Estimated by a model fitted to DFT

crystal, case, theory, hopping barrier for long-range diffusion [eV]
SiC, "Ta_Si-V_Si pair in the 0 charge state, 3C", surrogate HSE06, 5.18